Q: What does ML-r²SCAN+rVV10 give for α-B6O(01-12) covered by tetragonal niobium phosphide (001)?
A: The interface dipole is -0.4 eV.

Q: What does ML-r2SCAN meta-GGA give for cubic Pt1 Sb1 Te1 (P2_13, cubic)?
A: The interband imaginary permittivity ε″ at 1.5 eV is 16.

Q: What does ML-r²SCAN shifted to the HSE06 gap give for rhombohedral In1 O8 Rb1 Se2 (R-3, rhombohedral)?
A: The n_o(589 nm) is 1.7.

Task: estimate the ML-r2SCAN meta-GGA result for tetragonal F1 K2 Nb1 O3 (I4mm, tetragonal).
Answer: hole effective mass in the ab plane 1.1 m_e